Estimated by a model fitted to DFT

Compound	Space group	System	Functional	Migration barrier [eV]
ZrO2	P21/c	As migration by the vacancy mechanism, monoclinic, on O's site, paired with a vacancy of O, charge -1	ML-estimated r2SCAN	2.9
C	Fd-3m	Ni migration by the vacancy mechanism, diamond-cubic, on C's site, paired with a vacancy of C, charge 0	ML-estimated r2SCAN	7.24